Compound & Space group & Case & Theory & Ionization potential [eV] \\
\hline
AlBeLa$_{3}$Se$_{7}$ & P6$_{3}$, #173 & (11$\bar{2}$0) slab, from the bulk band edges & ML-hybrid DFT (HSE06) & 4.63 \\
Lu3ScO6 & R-3 & (14-50) surface, from the bulk band edges & ML-DFT (r2SCAN) & 5.43 \\